# Estimates from a network trained on simulations for real and hypothetical materials (not simulated directly)

Formula	Symmetry	Functional	Result
CaFe2OS2	Pmmn	ML-hybrid DFT (HSE06)	electronic part of the relative permittivity (εel) 6.3
rhombohedral TlBiTe2 (10-11)/cubic GaAs (110) stack	-	ML-r2SCAN+rVV10 with HSE06 band edges	valence band lineup (TlBiTe2 measured from GaAs) 0.0 eV